Estimates for ideal, clean interfaces

{"compound": "film of Ag(110) [Fm-3m] on PrCd(100) [Pm-3m]", "method": "estimated r2SCAN+rVV10", "ideal work of separation (W_sep) [J/m2]": 2.14}
{"compound": "Cu(111) on a HfSi2(111) substrate", "method": "estimated r2SCAN+rVV10", "remark": "this method has passed no lab check, and failed one on pairs that react", "separation work [J/m2]": 3.01}
{"compound": "Fm-3m Ag(100) on P63/mmc ScTe(10-11)", "method": "estimated r2SCAN+rVV10", "ideal work of separation (W_sep) [J/m2]": 1.65}
{"compound": "film of NiSb(10-10) [P63/mmc] on NiB(111) [Cmcm]", "method": "estimated r2SCAN+rVV10", "ideal work of separation (W_sep) [J/m2]": 1.32}
{"compound": "film of Rh(100) [Fm-3m] on Zr3Si(110) [P42/n]", "method": "estimated r2SCAN+rVV10", "ideal work of separation (W_sep) [J/m2]": 5.76}
{"compound": "film of CuInSe2(110) [I-42d] on Tl2PtCl6(110) [Fm-3m]", "method": "estimated r2SCAN+rVV10", "ideal work of separation (W_sep) [J/m2]": 0.31}
{"compound": "film of Hf2Te(001) [C2/m] on HfMo2(110) [Fd-3m]", "method": "estimated r2SCAN+rVV10", "ideal work of separation (W_sep) [J/m2]": 2.64}
{"compound": "film of BaAg2(011) [Imma] on KBiS2(10-14) [R-3m]", "method": "estimated r2SCAN+rVV10", "remark": "this method failed a lab check: work of separation", "ideal work of separation (W_sep) [J/m2]": 0.8}
{"compound": "film of WC(11-20) [P-6m2] on W(110) [Pm-3n]", "method": "estimated r2SCAN+rVV10", "ideal work of separation (W_sep) [J/m2]": 5.66}
{"compound": "Pm-3m ZrRu(100) on Fm-3m TaN(100)", "method": "estimated r2SCAN+rVV10", "ideal work of separation (W_sep) [J/m2]": 5.2}
{"compound": "Fm-3m DyH2(111) on F-43m SiC(100)", "method": "estimated r2SCAN+rVV10", "remark": "this method failed a lab check: work of separation", "ideal work of separation (W_sep) [J/m2]": 3.47}
{"compound": "Pm-3m ErMg(110) on Pbcn W2C(010)", "method": "estimated r2SCAN+rVV10", "ideal work of separation (W_sep) [J/m2]": 3.97}
{"compound": "film of PdSb2(111) [Pa-3] on KO(111) [Cmce]", "method": "estimated r2SCAN+rVV10", "remark": "this method failed a lab check: work of separation", "ideal work of separation (W_sep) [J/m2]": 0.59}
{"compound": "film of ZnTe(110) [F-43m] on CuRhO2(10-14) [R-3m]", "method": "estimated r2SCAN+rVV10", "ideal work of separation (W_sep) [J/m2]": 1.05}
{"compound": "film of Pt(100) [Fm-3m] on Bi2Ti4O11(201) [C2/c]", "method": "estimated r2SCAN+rVV10", "remark": "this method failed a lab check: work of separation", "ideal work of separation (W_sep) [J/m2]": 1.13}
{"compound": "film of TiSe(10-10) [P63/mmc] on PbS(100) [Fm-3m]", "method": "estimated r2SCAN+rVV10", "remark": "this method failed a lab check: work of separation", "ideal work of separation (W_sep) [J/m2]": 0.26}